Surrogate-model predictions

compound  method  remark  interface separation energy [J/m2]
Be₂C (111)/cubic ZrO₂ (111) interface  ML-estimated r2SCAN+rVV10  -  0.9
ZrIr₃ (110)/MoC (112̄0) interface  ML-estimated r2SCAN+rVV10  -  5.2
P4/mbm V3B2(110) on F-43m BeS(110)  ML-estimated r2SCAN+rVV10  this method failed a lab check: work of separation  2.5
I41md NbAs(001) on R-3m KHoS2(0001)  ML-estimated r2SCAN+rVV10  this method failed a lab check: work of separation  0.3
Nb₃S₄ (101̄0)/NbP (101) interface  ML-estimated r2SCAN+rVV10  -  1.8
Nb (100)/TiH₂ (112) interface  ML-estimated r2SCAN+rVV10  -  2.8
P-6m2 TaN(10-10) on P42/mnm SnO2(101)  ML-estimated r2SCAN+rVV10  this method failed a lab check: work of separation  1.6
CuS₂ (100)/ZnSnP₂ (100) interface  ML-estimated r2SCAN+rVV10  this method failed a lab check: work of separation  0.7